Rough figures, taken from calculations and perturbed at random.

What does approximate HSE06 give for the energy change on moving from the main interface site to an interstitial site in the bulk of silicon of interstitial Cu at the Si0.5Ge0.5/Si(111) interface (1.95×10¹⁴ cm⁻²) (remark: another sort of site lies lower; the alloy is an ordered stand-in)? about 0.01 eV.
In this work, the binding energy of the complex (> 0 is attractive) for (V_Si–O_i)′ from V_Si′ + O_i^{×} for an oxygen interstitial neighboring a silicon vacancy in beta-Si3N4 (remark: v_Si–O_i(-1) can rearrange into a lower defect; v_Si–O_i can rearrange into a lower defect; v_Si can rearrange into a lower defect) at the approximate HSE06 level is about 2.5 eV.
[approximate HSE06] The segregation energy from bulk Si for Zn replacing Ge or Si at the interface between Si0.75Ge0.25 and the Si(001) substrate (1.69×10¹⁴ cm⁻²) (remark: the alloy is an ordered stand-in) is -0.34 eV.
Approximate r²SCAN (Ansatz, on a learned potential's structure, coarse mesh) | a (20-21) grain boundary in Ru with C for its tight atom | energy of segregation per defect | about -0.20 eV
For boron diffusing interstitially in rocksalt ZrN (Fm-3m, #225), approximate r²SCAN gives the migration barrier for 3D diffusion as 2.8 eV.
Here the trap level Et − Ev (+1/+2) for Au on Si's site next to S on Si's site in diamond cubic Si (Fd-3m) (remark: at or just beyond a band edge in HSE06) is given by approximate HSE06 as about 0.04 eV.
If you need the ΔE_seg (bulk reference) for substitutional Sb on Ge site 2, coordinated by 1 Ti, 1 Ge and 2 Si, in atomic layer 1 of the Si0.5Ge0.5/amorphous Ti0.62(Si,Ge)0.38 interface (sample 2), approximate r²SCAN (VASP, relaxed, spin orbit: False) gives about -1.01 eV.
The predicted metastable trap level Et − Ev (+2/+3) for aluminum-site titanium neighboring nitrogen-site carbon in w-AlN, using approximate r²SCAN, is about -0.99 eV.
Modelling the PtTe2/W0.5Mo0.5Se2 vdW heterojunction with approximate r²SCAN+rVV10 with HSE06 band edges, one finds that the Ec(PtTe2) - Ec(Mo0.5W0.5Se2) is about 0.23 eV.
Within approximate r²SCAN, the binding energy of the complex (> 0 is attractive) for (Mg_Si–Si_N)′′ from Mg_Si′′ + Si_N^{×} for antisite silicon on the nitrogen sublattice neighboring silicon-site magnesium in β-Si3N4 comes to about 0.63 eV.
The short answer is that the approximate r²SCAN migration barrier for 3D diffusion for diffusion of titanium-site cobalt via titanium vacancies in rocksalt TiC (Fm-3m, #225) (remark: The search reached its limit of time before it had tried every likely hop, so a lower path is likelier than usual; The C atoms round a vacancy of Ti can bond to each other in many ways, of which a search meets only some) is about 5.87 eV.
